Predictions of a model fitted to DFT for materials that may not exist (not calculations).

Calculations on a native O interstitial in BaSnOS in Pbcm with ML-r2SCAN with HSE06 band edges (remark: further charges may be stable) yield a transition level ε(+/0) measured from the VBM of 0.42 eV.
Calculations on TiSeO₅ in P1̄ with ML-r2SCAN+D4 yield a bulk modulus of 74 GPa.
With ML-r2SCAN+rVV10 with HSE06 band edges, we obtain for Mo(110) on Bi2O3(−101) (bismite structure) a Φ_Bn of 1.19 eV.
With ML-r2SCAN, we obtain for Y₂Co₃Ge₉ in Cmcm a bulk modulus of 119 GPa.
With ML-r2SCAN+U and HSE06, we obtain for orthorhombic perovskite NaMnF₃ a static k value of 9.2.
Calculations on Mg₂Co₇Te₁₀ in P4/mmm with ML-r2SCAN+rVV10 yield an estimated bandgap energy of 0.00 eV.
Calculations on a LaPd₃ contact to gallium arsenide (100) with ML-r2SCAN yield an areal energy density of the interface of 0.04 J/m².
With ML-r2SCAN+rVV10, we obtain for the zinc telluride (110) [F4̄3m]/lanthanum oxide (110) [Ia3̄] interface (remark: this method failed a lab check) a W_sep of 0.73 J/m².
Calculations on PdSn4 on GaN(10-10) with ML-r2SCAN yield an areal energy density of the interface of 1.31 J/m².
With ML-RPBE, we obtain for the (0001) face of Zr₆NO in R32 an energy of nitrogen adsorption with the revised Perdew–Burke–Ernzerhof (RPBE) functional of -2.71 eV.
Calculations on amorphous Sb20Se22Te24S34 with ML-r2SCAN+rVV10 (remark: a learned potential made the glass) yield a material density of 4.59 g/cm³.
With ML-r2SCAN+rVV10 with HSE06 band edges, we obtain for monolayer GaTe on MoSi2(110) (remark: this method failed a lab check) a Φ_Bn of 0.49 eV.
Calculations on RbSbO₃ in Fd3̄m with ML-r2SCAN (remark: without LO-TO splitting) yield a highest Γ-point phonon frequency of 769 cm⁻¹.
With ML-HSE06, we obtain for RbFeO₂ in P4₂/ncm an electronic contribution to the dielectric constant of 3.39.
Calculations on VMoO₅Cl in Pc with ML-r2SCAN yield a bulk modulus of 26.2 GPa.
With ML-r2SCAN, we obtain for the (20-21) surface of LuPt2Au in P63/mmc a surface energy γ of 1.48 J/m².